Estimated by a model fitted to DFT

Ti₂C(100) grown on PdGe(101)
functional: ML-estimated r2SCAN+rVV10
interface separation energy: 2.7 J/m²